Formula	Symmetry	Theory	R(650 nm) [%]
Li3GaBi2	Cmcm	ML-r2SCAN+rVV10	47
LaZrGa	#189	ML-r2SCAN meta-GGA	57
Sr₈Au₂Al	#12	ML-r2SCAN meta-GGA	61
BaCu₂Ga	#36	ML-r2SCAN meta-GGA	58
Hf₅TiVCuRh₂Pb₃	#6	ML-r2SCAN meta-GGA	52
Y3La2S	Immm	ML-r2SCAN+rVV10	57
PdPt₄SiSb	#123	ML-r2SCAN meta-GGA	60
Sr₃AlSi₆P₂Ru₈	#189	ML-r2SCAN meta-GGA	44